- NbGaNi₂O₆ (R3, #146): ML-r²SCAN+U vib. free energy (200 K) 58.6 meV atom⁻¹
- Sb₂ZrS (Cm, #8): ML-r²SCAN+rVV10 imaginary dielectric function ε2 (interband only) at 0.5 eV 23.4
- MoTe₂(0001) [P6₃/mmc] with a SrTa₄O₁₁(112̄0) [P6₃22] overlayer: ML-r²SCAN+rVV10 with HSE06 band edges conduction band step from MoTe₂ to SrTa₄O₁₁ 1.49 eV
- Cs₃AuGe₂Sn₂ (Pmmn, #59): ML-r²SCAN+rVV10 V/N 39.0 A^3/atom
- MoLi₂S₄ (Pnma, #62), at 300 K: ML-r²SCAN+rVV10 heat-capacity-weighted mean anharmonic linewidth relative to frequency (%) 5.25
- Sr3Cd2Si4Te4Pd2O25 (P-1): ML-r²SCAN arithmetic mean of the phonon frequencies 389 cm⁻¹
- Bi₂Cs₃I₃Cl₆ (P3̄m1, #164): ML-r²SCAN with spin–orbit coupling SOC-induced conduction-band spin splitting 0.0 meV
- ordered Cd₀.₇₅Hg₀.₂₅F₂ (Pnma, #62), lithium-on-mercury substitution: ML-r²SCAN with HSE06 band edges (remark: further charges may be stable) (0/−) defect level below the bottom of the conduction band 2.77 eV
- Sn₄Au₃Mn (Cmce, #64): ML-r²SCAN P-wave velocity VP 3.27 km/s
- Fe(100) [Im3̄m]/Cu₃Au(110) [Pm3̄m] stack, lattice match 4: ML-r²SCAN+rVV10 contact potential difference V_CPD -0.70 eV
- ZrMn₃GaGe₅W₃ (P321, #150): ML-r²SCAN mass density 10.4 g/cm3
- Pt₂BaO₅ (C2/c, #15): ML-r²SCAN n-type DOS effective mass 4.6 m₀
- C₂₆F₂₆O₈ (P1̄, #2): ML-r²SCAN+rVV10 shifted to the HSE06 gap νd 12.0
- TaCu₃Po₄ (P4̄3m, #215): ML-r²SCAN unsigned hydrostatic piezo coefficient dh 0.27 pC/N
- Np₂OI₈ (R3̄, #148): ML-r²SCAN+rVV10 shifted to the HSE06 gap long-wavelength refractive index 2.69
- Mn₂Sb₃Te (Pm, #6): ML-r²SCAN reflectance at a wavelength of 450 nm 52.6 %